Surrogate-model predictions

film of cubic CeO<sub>2</sub> (110) on tetragonal AgAuF<sub>4</sub> (110) by ML-predicted r2SCAN+rVV10 → work of separation 1.14 J/m²